Estimates for ideal, clean interfaces

We ran ML-r2SCAN+rVV10 on Ni(001)/C40-type VSi2(11−21) (remark: this method has passed no lab check, and failed one on pairs that react) and found that its ideal work of separation is 4.6 J m⁻².
We ran ML-r2SCAN+rVV10 on a CoPt(101)/α-W(111) stack and found that its ideal work of separation is 4.7 J m⁻².
We ran ML-r2SCAN+rVV10 on a TmTl(111)/IrGe4(0001) stack and found that its ideal work of separation is 2.7 J m⁻².
We ran ML-r2SCAN+rVV10 on Fm-3m SrSe(100) on I-4 Cu2ZnGeTe4(100) and found that its ideal work of separation is 0.3 J m⁻².
We ran ML-r2SCAN+rVV10 on Ibam Ba2ZnBi2(010) on Pnma SrY2O4(001) and found that its ideal work of separation is 0.7 J m⁻².
We ran ML-r2SCAN+rVV10 on Ta(110) on Sr-ended SrVO3(001) (cubic perovskite structure) (remark: this method has passed no lab check, and failed one on pairs that react) and found that its ideal work of separation is 1.8 J m⁻².
We ran ML-r2SCAN+rVV10 on P21/c BaO2H2(001) on R-3 BiI3(0001) and found that its ideal work of separation is 0.3 J m⁻².
We ran ML-r2SCAN+rVV10 on a RuO2(100)/InGaSb2(100) [zincblende (110)] stack (remark: this method failed a lab check: work of separation) and found that its ideal work of separation is 1.3 J m⁻².
We ran ML-r2SCAN+rVV10 on Pm-3m SmRh(110) on I-42d AgInSe2(110) (remark: this method failed a lab check: work of separation) and found that its ideal work of separation is 1.7 J m⁻².
We ran ML-r2SCAN+rVV10 on a NaScO2(0001)/CuInS2(101) stack and found that its ideal work of separation is 0.5 J m⁻².
When Sc(0001)/wolframite-type MgWO4(−111) is calculated with ML-r2SCAN+rVV10 (remark: this method failed a lab check: a work of adhesion's change between two substrates), the ideal work of separation is 3.1 J m⁻².
When a Rb2S(110)/SnO2(110) stack is calculated with ML-r2SCAN+rVV10, the ideal work of separation is 0.8 J m⁻².
When Na(110)/GeO2(110) (rutile type) is calculated with ML-r2SCAN+rVV10 (remark: this method failed a lab check: a work of adhesion's change between two substrates), the ideal work of separation is 1.5 J m⁻².
We ran ML-r2SCAN+rVV10 on a Hf2S(10-12)/Au(110) stack and found that its ideal work of separation is 3.8 J m⁻².
When a KO(110)/ZnSiN2(100) stack is calculated with ML-r2SCAN+rVV10, the ideal work of separation is 2.1 J m⁻².
When a RuAl(110)/KLaO2(10-14) stack is calculated with ML-r2SCAN+rVV10 (remark: this method failed a lab check: work of separation), the ideal work of separation is 0.8 J m⁻².
We ran ML-r2SCAN+rVV10 on Fm-3m DyH2(111) on Cmcm Fe3Al2Si4(010) and found that its ideal work of separation is 2.1 J m⁻².
We ran ML-r2SCAN+rVV10 on Fm-3m Cu(110) on I-42m Cu2WS4(001) (remark: this method failed a lab check: work of separation) and found that its ideal work of separation is 0.9 J m⁻².
We ran ML-r2SCAN+rVV10 on an YZn(110)/LaPb3(100) stack and found that its ideal work of separation is 1.9 J m⁻².
We ran ML-r2SCAN+rVV10 on a SiO2(101) [P43212]/LaOS(110) stack and found that its ideal work of separation is 1.9 J m⁻².
We ran ML-r2SCAN+rVV10 on a Nb(110)/MoSi2(001) stack and found that its ideal work of separation is 4.5 J m⁻².
When a hexagonal Co(10-11)/AgGaTe2(110) stack is calculated with ML-r2SCAN+rVV10 (remark: this method failed a lab check: work of separation), the ideal work of separation is 1.8 J m⁻².
When Rh(111) on Al2SiO5(001) (andalusite structure) is calculated with ML-r2SCAN+rVV10 (remark: this method failed a lab check: a work of adhesion's change between two substrates), the ideal work of separation is 1.1 J m⁻².
We ran ML-r2SCAN+rVV10 on Fm-3m Al(111) on R-3m NaN3(11-20) (remark: this method failed a lab check: work of separation) and found that its ideal work of separation is 0.4 J m⁻².